Estimates, from a fitted model

ML-estimated enthalpy of formation [eV atom⁻¹]
K2S4U [I4/mmm, No. 139] is -1.55
Zr0.02Th0.98AsS is -1.72
NpC2 is -0.18
ErTh3Pt3 is -1.10
Lu2Th is -0.09
Gd2.98Th0.02Nd5O12 is -3.75
MnNi4Th is -0.36
U3Cu is 0.00
PaN2 is -1.82
PuSe2O6 is -1.77
Th3V2 is -0.03
Y2.9Th0.1Fe5O12 is -2.60
Cd4Th3 is -0.23
Th0.66Rh2In1.34 is -0.76
PuBr3 is -2.03
UTi2C6 is -0.39
UTa2Ni5O13 is -2.24
UCo3 is -0.16
ThTe2 is -1.40
U2Np is -0.05
Nd2Th2O7 is -4.01
K5ThH9 is -0.40
UMn2S6 is -1.09